Estimated by a model fitted to DFT

## SiC (P63mc), Cu migration by the interstitial mechanism, 4H, charge 0
estimated r2SCAN results
energy barrier for diffusion (excluding formation): 1.16 eV